Rough figures, taken from calculations and perturbed at random

ordered Hf0.5Zr0.5O2 (space group Pc), W hopping between interstitial positions, ordered ferroelectric, q = +2
functional: approximate r2SCAN
migration barrier (along [0 0 1]): 3.32 eV

Ga1 In1 O4 Zn1 (space group P2/m), Ca hopping between interstitial positions, ordered crystalline, q = +2
functional: approximate HSE06
migration barrier (along [0 1 0]): 1.6 eV

Ca1 F2 (space group Fm-3m), Pt hopping between interstitial positions, fluorite-type, q = +2
functional: approximate r2SCAN
migration barrier (in all three dimensions): 2.07 eV

AlN (space group P63mc), Mg migration by the vacancy mechanism, wurtzite, on Al's site, paired with a vacancy of Al, charge -4
functional: approximate HSE06
remark: The guest and the vacancy have formal charges of one sign, so they may repel, and be kept together only by the definition
migration barrier (within the (0 0 1) plane): 2.23 eV

Ge1 O2 (space group P3_121), diffusion of O-site Cl via O vacancies, α-quartz, q = +3
functional: approximate r2SCAN
remark: The guest and the vacancy have formal charges of one sign, so they may repel, and be kept together only by the definition
migration barrier (along [0 0 1]): 2.24 eV

O2 Si1 (space group P3_221), diffusion of O-site F via O vacancies, α-quartz, q = +1
functional: approximate r2SCAN
remark: r2SCAN's barrier changed by +0.31 eV from the smaller supercell to the larger, so it may not be converged in the cell's size; The r2SCAN search in 72 sites also met a path whose top is at only about 4.1 eV; At the highest saddle the closed shell isn't the lowest electronic state
migration barrier (in all three dimensions): 4.32 eV

F1 O1 Y1 (space group R-3m), Zr hopping between interstitial positions, rhombohedral, q = +2, unpaired electrons: 2
functional: approximate HSE06
remark: In r2SCAN the search met a form with two or more host atoms on other elements' sites, 4.4 eV under the path's top; If the spin changes on the way, to 0 unpaired electrons, the barrier in r2SCAN could be as low as 4.44 eV; If the spin changes on the way, to 0 unpaired electrons, the barrier in HSE06 could be as low as 4.43 eV
migration barrier (within the (0 0 1) plane): 4.49 eV

ZnO (space group P63mc), Sb migration by the interstitial mechanism, wurtzite, charge +3
functional: approximate r2SCAN
remark: In r2SCAN a form with the displaced host atom further from the guest, or the host further rearranged, lies up to 0.3 eV below the lowest compact form
migration barrier (within the (0 0 1) plane): 1.28 eV

O2 Ti1 (space group P4_2/mnm), K hopping between interstitial positions, rutile, q = +1
functional: approximate r2SCAN
migration barrier (along [0 0 1]): 1.92 eV

Al5 O12 Y3 (space group Ia-3d), Sb hopping between interstitial positions, garnet, q = -1
functional: approximate HSE06
remark: In r2SCAN a form with the displaced host atom further from the guest, or the host further rearranged, lies up to 0.4 eV below the lowest compact form; The lowest form's or the saddle's largest moves, in the smaller cell and then in HSE06, add up to over 0.8 Å, so HSE06's value is less sure
migration barrier (in all three dimensions): 1.1 eV

O3 Y2 (space group Ia-3), diffusion of O-site S via O vacancies, bixbyite, q = +2
functional: approximate HSE06
migration barrier (in all three dimensions): 2.56 eV

Ga1 Sb1, O hopping between interstitial positions, q = 0
functional: approximate r2SCAN
migration barrier (in all three dimensions): 1.13 eV

Hf1 O4 Si1 (space group I4_1/amd), C hopping between interstitial positions, zircon-type, q = +4
functional: approximate HSE06
migration barrier (along [0 0 1]): 2.1 eV

In1 P1, diffusion of P-site Se via P vacancies, q = 0
functional: approximate r2SCAN
migration barrier (in all three dimensions): 2.28 eV

C1 Si1 (space group P6_3mc), S hopping between interstitial positions, 4H, q = +2, unpaired electrons: 2
functional: approximate HSE06
remark: The search reached its limit of time before it had tried every likely hop, so a lower path is likelier than usual; In r2SCAN, with 0 unpaired electrons, a form that isn't compact lies up to 1.0 eV below the one that the barrier counts from; In r2SCAN, in the spin of this record, a form with the displaced host atom further from the guest, or the host further rearranged, lies up to 0.4 eV below the lowest compact form; If the spin changes on the way, to 0 unpaired electrons, the barrier in r2SCAN could be as low as 2.37 eV; If the spin changes on the way, to 0 unpaired electrons, the barrier in HSE06 could be as low as 2.30 eV
migration barrier (within the (0 0 1) plane): 2.68 eV

Al2 O3 (space group C2/m), Ta hopping between interstitial positions, θ-phase, q = +2, unpaired electrons: 1
functional: approximate r2SCAN
migration barrier (along [0 0 1]): 1.97 eV